{"compound": "Na(110)/KCl(110) interface", "method": "ML-r2SCAN+rVV10", "remark": "this method failed a lab check", "contact angle θ [deg]": 93}
{"compound": "Ag(111)/NiSi(111) interface", "method": "ML-r2SCAN+rVV10", "remark": "this method failed a lab check", "contact angle θ [deg]": 37}
{"compound": "Pb(111)/LiAlO2(100) interface", "method": "ML-r2SCAN+rVV10", "remark": "this method failed a lab check", "contact angle θ [deg]": 106}
{"compound": "Cu(111) on TiSi2(010) (C54 structure)", "method": "ML-r2SCAN+rVV10", "remark": "this method failed a lab check", "contact angle θ [deg]": 48}